Surrogate-model predictions

ML-predicted DFT-HSE06 gives As_{Si}–Lu_{Si} in 4H-carborundum (remark: shallow levels aren't counted) a (+/0) thermodynamic transition level above the valence band edge of 0.46 eV. surrogate DFT-HSE06 predicts that interstitial C next to interstitial O in zinc-blende SiGe in F-43m (an ordered alloy) (remark: shallow levels aren't counted) has a (0/-) thermodynamic transition level above the valence band edge of 1.09 eV. estimated DFT-HSE06 gives N on Si's site next to interstitial K in beta-Si3N4 in P63/m (remark: shallow levels aren't counted) a (-/2-) thermodynamic transition level above the valence band edge of 3.34 eV. surrogate DFT-HSE06 gives B on Mo's site next to Sc on Mo's site in 2H-MoS2 in P63/mmc (remark: shallow levels aren't counted) a (-/2-) thermodynamic transition level above the valence band edge of 0.56 eV. estimated DFT-HSE06 gives As_{Ga}–Ti_{Ga} in monoclinic gallium sesquioxide (remark: shallow levels aren't counted) a (+/0) thermodynamic transition level above the valence band edge of 3.65 eV. ML-DFT-HSE06 predicts that S_{O}–O_{i} in bixbyite diindium trioxide (remark: shallow levels aren't counted) has a (5+/2+) thermodynamic transition level above the valence band edge of 0.91 eV. ML-estimated DFT-HSE06 gives F_{O}–O_{i} in low quartz (silicon(IV) oxide) (remark: shallow levels aren't counted) a (+/0) thermodynamic transition level above the valence band edge of 1.49 eV. estimated DFT-HSE06 predicts that Br on O's site next to interstitial Cu in HfO2 in Pca21 (remark: shallow levels aren't counted) has a (5+/4+) thermodynamic transition level above the valence band edge of 0.23 eV. ML-estimated DFT-HSE06 predicts that F_{i}–H_{i} in B1 magnesium monoxide (remark: shallow levels aren't counted) has a (+/0) thermodynamic transition level above the valence band edge of 0.47 eV. ML-estimated DFT-HSE06 gives Ge_{Ga}–P_{Ga} in hexagonal gallium mononitride (remark: shallow levels aren't counted) a (3+/+) thermodynamic transition level above the valence band edge of 2.41 eV. estimated DFT-HSE06 gives interstitial Cr next to interstitial Mn in monoclinic ZrO2 in P21/c (remark: shallow levels aren't counted) a (+/0) thermodynamic transition level above the valence band edge of 3.93 eV. estimated DFT-HSE06 predicts that Ag_{W}–V_{Se} in 2H-tungsten(IV) selenide (remark: shallow levels aren't counted) has a (0/-) thermodynamic transition level above the valence band edge of 0.55 eV. surrogate DFT-HSE06 gives Cl_{As}–V_{As} in cubic aluminium arsenide (remark: shallow levels aren't counted) a (+/0) thermodynamic transition level above the valence band edge of 1.61 eV. ML-estimated DFT-HSE06 predicts that In_{Hf}–Zr_{Hf} in monoclinic ordered Hf0.5Zr0.5O2 in Pc, No. 7 (ordered mixed crystal) (remark: shallow levels aren't counted) has a (+/0) thermodynamic transition level above the valence band edge of 0.55 eV. surrogate DFT-HSE06 predicts that Ge on O's site next to interstitial K in rutile GeO2 in P42/mnm (remark: shallow levels aren't counted) has a (+/0) thermodynamic transition level above the valence band edge of 2.41 eV. ML-predicted DFT-HSE06 gives Hf_{Ca}–In_{Ca} in cubic calcium difluoride in Fm-3m, No. 225 (remark: shallow levels aren't counted) a (-/2-) thermodynamic transition level above the valence band edge of 9.26 eV. estimated DFT-HSE06 predicts that La_{B}–V_{B} in h-boron nitride (remark: shallow levels aren't counted) has a (2+/+) thermodynamic transition level above the valence band edge of 0.36 eV. ML-predicted DFT-HSE06 predicts that Cu_{Y}–F_{O} in cubic yttrium sesquioxide (remark: shallow levels aren't counted) has a (-/3-) thermodynamic transition level above the valence band edge of 5.51 eV. ML-estimated DFT-HSE06 predicts that In_{Zn}–Cr_{i} in zinc blende ZnSe in F-43m, No. 216 (remark: shallow levels aren't counted) has a (3+/2+) thermodynamic transition level above the valence band edge of 0.08 eV. estimated DFT-HSE06 gives Ag_{Si}–Si_{i} in c-elemental silicon (remark: shallow levels aren't counted) a (+/0) thermodynamic transition level above the valence band edge of 0.67 eV. ML-DFT-HSE06 predicts that P_{Al}–Be_{i} in w-aluminium nitride (remark: shallow levels aren't counted) has a (+/0) thermodynamic transition level above the valence band edge of 3.42 eV. ML-DFT-HSE06 gives Hf_{Ga}–Cr_{i} in zinc blende gallium monophosphide (remark: shallow levels aren't counted) a (+/0) thermodynamic transition level above the valence band edge of 1.85 eV. ML-predicted DFT-HSE06 predicts that Si on C's site next to interstitial C in C in Fd-3m (remark: shallow levels aren't counted) has a (+/0) thermodynamic transition level above the valence band edge of 1.18 eV. ML-estimated DFT-HSE06 gives Te_{Ge}–W_{Ge} in diamond-cubic germanium in Fd-3m, No. 227 (remark: shallow levels aren't counted) a (+/0) thermodynamic transition level above the valence band edge of 0.74 eV. estimated DFT-HSE06 gives Al_{Si}–B_{Si} in zircon-type hafnium(IV) silicate (remark: shallow levels aren't counted) a (-/2-) thermodynamic transition level above the valence band edge of 1.69 eV. surrogate DFT-HSE06 predicts that F_{N}–Be_{i} in orthorhombic disilicon dinitride oxide in Cmc2_1, No. 36 (remark: shallow levels aren't counted) has a (-/2-) thermodynamic transition level above the valence band edge of 5.76 eV. ML-predicted DFT-HSE06 predicts that Sn_{Sr}–Be_{i} in tetragonal strontium titanium trioxide (remark: shallow levels aren't counted) has a (4+/2+) thermodynamic transition level above the valence band edge of 2.53 eV. ML-DFT-HSE06 gives B on Ti's site next to a vacancy of Ti in anatase TiO2 in I41/amd (remark: shallow levels aren't counted) a (0/-) thermodynamic transition level above the valence band edge of 1.14 eV. ML-estimated DFT-HSE06 gives Na_{Al}–Sn_{Al} in theta-aluminum(III) oxide in C2/m, No. 12 (remark: shallow levels aren't counted) a (+/0) thermodynamic transition level above the valence band edge of 0.8 eV. ML-DFT-HSE06 gives Se_{As}–V_{Ga} in zinc blende gallium monoarsenide in F-43m, No. 216 (remark: shallow levels aren't counted) a (-/2-) thermodynamic transition level above the valence band edge of 0.45 eV. surrogate DFT-HSE06 predicts that Hf_{Zn}–Sn_{Zn} in wurtzite zinc monoxide (remark: shallow levels aren't counted) has a (3+/2+) thermodynamic transition level above the valence band edge of 1.59 eV. ML-predicted DFT-HSE06 gives Li_{Zn}–H_{i} in sphalerite (zinc monosulfide) (remark: shallow levels aren't counted) a (0/2-) thermodynamic transition level above the valence band edge of 2.87 eV.